Task: estimate the ML model of the study of adsorption in HSE06 (starting from r2SCAN's structures) result for monoclinic Pt3LaSi4 (30-1) (P2_1/m, No. 11).
Answer: ΔE_ads(CH3) at the HSE06 level -0.14 eV

Q: What does ML-DFT-r2SCAN give for In2BiAuO6 (P21/c)?
A: The bulk elastic modulus is 130 GPa.